Estimates, from a fitted model

# ML-estimated melting temperature T_m [kelvin]; ML-estimated bulk modulus [GPa]; ML-estimated total thermal conductivity [W/(m K)]
Ti₂GaBr₁₁ 426 10 0.68
SbC₂S₂I₃ 528 12 1.01
Cu3As2 1008 90 13.2